A fitted model's guesses for known or invented materials.

Within an ML model of the study of adsorption in HSE06+D4 (starting from r2SCAN's structures), the (001) surface of Gd6Y2Ge3W3O27 in Pm is found to have a HSE06+D4 adsorption energy of hydrogen of -0.19 eV. Within ML-DFT-r2SCAN, Li3NdEr3AgO8 in No. 141 (remark: without LO-TO splitting) is found to have a highest phonon wavenumber at q = 0 (without LO–TO splitting) of 650 1/cm. Within ML-DFT-HSE06, magnesium metaborate (MgB2O4) in No. 148 is found to have an estimated band-gap energy of 8.22 eV. β-Al1.25In0.25Ga0.5O3/β-Al0.5In0.25Ga1.25O3, strained to β-In0.5Ga1.5O3 (001) was studied in an ML model of a dielectric-dependent hybrid with spin–orbit coupling (remark: this method failed a lab check), where its CBO (β-Al0.5In0.25Ga1.25O3 − β-Al1.25In0.25Ga0.5O3) equals -0.43 eV. Mg2ZnO3 in No. 36 was studied in ML-G0W0 with spin-orbit coupling, where its estimated band-gap energy equals 5.31 eV. Within ML-DFT-r2SCAN, amorphous SiO2/HfO2 with an oxide layer of 75% Dy and 25% Sr (remark: a learned potential made the glass; this method failed a lab check; the HfO2 is largely crystalline) is found to have a threshold voltage shift of -0.622 V. The (10-2) surface of Zn3TeO6 in P21/c was studied in ML-DFT-r2SCAN, where its surface energy equals 1.10 J/m^2. Within ML-DFT-r2SCAN, Sr3Fe on top of amorphous zirconia, with 4.5 interfacial O atoms per nm² (remark: a learned potential made the glass; this method failed a lab check) is found to have an effective work function (EWF) of 3.49 eV. PtIn2 on AlAs(001) was studied in ML-DFT-r2SCAN, where its interface energy equals 0.96 J/m^2. Li2ZnNb4O12 in No. 1 was studied in ML-DFT-r2SCAN, where its r2SCAN electronic dielectric constant equals 5.04. Within an ML model of a dielectric-dependent hybrid with spin–orbit coupling, β-Al1.25In0.25Ga0.5O3/β-AlIn0.25Ga0.75O3 on β-AlGaO3(−201) (remark: this method failed a lab check) is found to have a VBO (β-Al1.25In0.25Ga0.5O3 − β-AlIn0.25Ga0.75O3) of -0.07 eV. SrSnxTi1−xO3 (x = 0.5)/strontium stannate, strained to NdScO3 (001) was studied in an ML model of a dielectric-dependent hybrid with spin–orbit coupling (remark: this method failed a lab check), where its VBO (SrSn0.5Ti0.5O3 − SrSnO3) equals 0.40 eV. Within ML-HSE06 with spin–orbit coupling, germanium/gallium antimonide, strained to Si0.25Ge0.75 (001) (remark: this method failed a lab check) is found to have a CBO (GaSb − Ge) of 0.05 eV. Within ML-DFT-r2SCAN, the Ni2ZrC3(131) surface in No. 12 is found to have a surface energy of 1.42 J/m^2. Ir2FeGa in No. 139 was studied in ML-DFT-r2SCAN, where its Drude plasma frequency equals 5.04 eV. Sr3Lu3CuPdO10 in No. 193 was studied in ML-r2SCAN+U and HSE06, where its static dielectric constant κ equals 15.0.